Estimates from a network trained on simulations for materials that may not exist (not first-principles results):

## KNbO<sub>3</sub>/LaSc<sub>0.75</sub>Lu<sub>0.25</sub>O<sub>3</sub> heterojunction, pseudomorphic on BaTi<sub>0.25</sub>Ge<sub>0.75</sub>O<sub>3</sub>(001)
an ML model of a dielectric-dependent hybrid+SOC results
remark: this method failed a lab check
valence band lineup (KNbO<sub>3</sub> measured from LaSc<sub>0.75</sub>Lu<sub>0.25</sub>O<sub>3</sub>): -0.3 eV

## Ga6 O16 Sr7 [Ama2], (0 1 0) facet, from the bulk band edges
ML-r2SCAN results
ionization potential (IP): 4.9 eV

## interface between La<sub>2</sub>Ni<sub>3</sub> and O-terminated diamond(100)
ML-r2SCAN results
interfacial energy: -5.3 J/m^2

## Cd24 Cu3 Mg1 Zn8 [R-3]
ML-r2SCAN results
unscreened plasma frequency: 5.2 eV

## Al2 N4 Si1 Zn1 [Pmn2<sub>1</sub>]
ML-HSE06 results
E<sub>f</sub>: -1.2 eV per atom

## Cu2 S2 Sr1 [Fddd], (1 0 0) facet
ML-r2SCAN results
ionization potential (IP): 3.7 eV

## KI(100) grown on MoSe<sub>2</sub>(0001)
ML-r2SCAN+rVV10 results
remark: this method failed a lab check
interface separation energy: 0.2 J/m^2

## Au6 Ni1 Sc2 [Immm]
ML-r2SCAN results
predicted band gap E<sub>g</sub>: 0.0 eV

## Mg1 S1 [R3m], substitutional P impurity at the S site, in the growth that favours it most
ML-r2SCAN with HSE06 band edges results
remark: further charges may be stable
midgap formation energy: 1.5 eV

## Ir1 P2 [Pnnm]
ML-r2SCAN results
modulus of rigidity: 140 GPa

## Bi3 Ca3 Y2 [P6<sub>3</sub>/mcm], (0001) facet
ML-RPBE results
adsorption energy of OH calculated with the RPBE functional: -2.5 eV

## TiC(100)/WSi<sub>2</sub>N<sub>4</sub> monolayer
ML-r2SCAN+rVV10 with HSE06 band edges results
remark: this method failed a lab check
n-type Schottky barrier: 1.4 eV